1. a-(Na<sub>2</sub>O)<sub>0.46</sub>(SiO<sub>2</sub>)<sub>0.409</sub>(GeO<sub>2</sub>)<sub>0.131</sub>: ML-r2SCAN meta-GGA (remark: a learned potential made the glass) static dielectric constant 6.91
2. KHfO(PO4) (space group I41/amd), at 300 K: ML-r2SCAN meta-GGA isotopically pure lattice thermal conductivity 2.79 W/(m K)
3. Al<sub>2</sub>Si<sub>2</sub>O<sub>7</sub> (space group P2<sub>1</sub>/c), (0 1 0) facet, from the bulk band edges: ML-HSE06 hybrid DFT ionization potential 9.08 eV
4. CoSi<sub>2</sub> (111) [Fm-3m]/AlSb (111)B [F-43m] Schottky contact: ML-r2SCAN+rVV10 with HSE06 band edges (remark: this method failed a lab check) electron barrier 1.07 eV
5. Ba<sub>2</sub>OTe (001) [P4/nmm] on TbN (100) [Fm-3m], fit 2: ML-r2SCAN+rVV10 with HSE06 band edges (remark: 4f levels left out) valence offset (film less substrate) -0.92 eV
6. Bi<sub>3</sub>B<sub>5</sub>Te<sub>3</sub>S<sub>9</sub> (space group P2<sub>1</sub>/m): ML-r2SCAN+rVV10 estimated band gap 0.78 eV
7. stack of two TiSiTe monolayers: ML-r2SCAN+rVV10 (remark: this method failed a lab check) work of separation 0.459 J/m²
8. Ca (111) [Fm-3m]/TlInTe<sub>2</sub> (211) [I4/mcm] interface: ML-r2SCAN+rVV10 (remark: this method failed a lab check) work of separation 1.65 J/m²